Rough figures, taken from calculations and perturbed at random.

Using approximate r2SCAN, we find that the metastable transition level above valence band (+1/0) for Ag on Zn's site next to a vacancy of O in wurtzite ZnO (P63mc) is about 1.2 eV.
The metastable transition level above valence band (+2/+1) for the (S_O–F_i) defect complex in alpha-quartz silicon(IV) oxide, according to approximate PBE0, is 0.56 eV.
Next is the (B_Ga–O_As) defect complex in gallium monoarsenide, where approximate HSE06 puts the metastable transition level above valence band (-1/-2) at about 1.19 eV.
The approximate HSE06 functional places the metastable transition level above valence band (+7/+6) for In on Hf's site next to S on O's site in monoclinic HfO2 (P21/c) (remark: In_Hf–S_O(+7) may not be converged; a level of In_Hf–S_O may be missing) at 0.95 eV.
The metastable transition level above valence band (0/-1) that approximate PBE0 assigns to a Ba_Zr center in monoclinic zirconium(IV) oxide (P2_1/c, no. 14) (remark: the host may rearrange around Ba_Zr(0)) is 2.35 eV.
The approximate HSE06 value of the metastable transition level above valence band (+3/+2) for a N_O center in magnesium monoxide is 0.50 eV.
Note on the (V_O–V_O) defect complex in theta-aluminum(III) oxide: metastable transition level above valence band (+2/+1) with approximate r2SCAN is about 2.5 eV.
The approximate r2SCAN functional places the metastable transition level above valence band (+5/+4) for the (F_O–N_O) defect complex in argutite (germanium(IV) oxide) (remark: F_O–N_O(+4) may not be converged) at -0.15 eV.
Here the metastable transition level above valence band (+1/0) for Si on Hf's site next to a vacancy of O in monoclinic HfO2 (P21/c) is given by approximate HSE06 as 3.6 eV.
Approximate r2SCAN puts the metastable transition level above valence band (+1/0) for Si on Zr's site next to Ta on Zr's site in monoclinic ZrO2 (P21/c) at 4.0 eV.
For a system consisting of the (C_N–Cd_Ga) defect complex in gallium mononitride, the approximate HSE06 metastable transition level above valence band (+1/0) is about 1.0 eV.
